Output of a DFT surrogate for possibly hypothetical materials (not first-principles results):

Task: estimate the ML-r2SCAN+rVV10 with HSE06 band edges result for $\mathrm{O_{Bi}}$ in BiSbTe$_{3}$ (P2/m, #10) (remark: further charges may be stable).
Answer: ε(0/1−) − E$_{v}$ 0.04 eV

Task: estimate the ML-DFT (PBEsol) result for InZnCu$_{2}$ (I-43d, #220).
Answer: E$_{f}$ -0.01 eV/atom

Task: estimate the ML-HSE06+SOC result for In0.3125Ga0.6875As/AlAs0.8125P0.1875 on In0.75Al0.25P(001) (remark: this method failed a lab check).
Answer: valence-band offset (first layer minus the second layer) 0.55 eV

Q: What does ML-DFT (r2SCAN) give for Zn$_{7}$TlZr$_{3}$F$_{29}$ (C2/c, #15) (remark: without LO-TO splitting)?
A: The top zone-centre optical mode is 606 1/cm.

Task: estimate the ML-r2SCAN+rVV10 with HSE06 band edges result for monolayer α-In2Se3 (tetrahedral In down) on Rh(110) (remark: this method failed a lab check).
Answer: E$_{c}$ − E$_{F}$ at the interface 0.28 eV

Q: What does ML-DFT (r2SCAN) give for a (211) slab of Sn$_{2}$Ni$_{6}$C (Fm-3m, #225)?
A: The ΔE_N* (r2SCAN) is -0.25 eV.

Task: estimate the ML-hybrid DFT (HSE06) result for $\mathrm{Fe_{Mg}}$ in MgS (Fm-3m, #225) (remark: further charges may be stable).
Answer: ε(1+/0) − E$_{v}$ 0.92 eV

Task: estimate the ML-hybrid DFT (HSE06) result for SnCuTm$_{3}$S$_{7}$ (P6$_{3}$, #173).
Answer: clamped-ion dielectric permittivity ε(∞) 6.52